* Al₄TaZn [Amm2]: ML-r2SCAN modulus of rigidity (G) 78 GPa
* N₃₂Pr₃₁V [I4̄]: ML-r2SCAN modulus of rigidity (G) 67 GPa
* ordered Ba₂.₂₅Ca₀.₇₅Sb₂Rh [P3m1]: ML-r2SCAN modulus of rigidity (G) 18.7 GPa
* GaLaNY₂ [P4/mmm]: ML-r2SCAN modulus of rigidity (G) 59 GPa
* La₂OS₂ [P2₁/c]: ML-r2SCAN modulus of rigidity (G) 36.6 GPa
* BiIO₄Y₄ [Cmmm]: ML-r2SCAN modulus of rigidity (G) 38.0 GPa
* InOI (indium oxide iodide) [Pmmn]: ML-r2SCAN+rVV10 modulus of rigidity (G) 20.4 GPa
* AuCu₂Zr₂ [P4/mbm]: ML-r2SCAN modulus of rigidity (G) 57 GPa
* As₄CuLi₃Sr₄ [P6₃/mmc]: ML-r2SCAN+rVV10 modulus of rigidity (G) 38.9 GPa
* Ag₂K₁₂S₇ [P6̄]: ML-r2SCAN modulus of rigidity (G) 11.8 GPa
* Au₆Cr₂Se₇ [C2]: ML-r2SCAN+rVV10 modulus of rigidity (G) 12.6 GPa
* Dy₆GaHfN₁₇Pa₆ [C2/m]: ML-r2SCAN modulus of rigidity (G) 92 GPa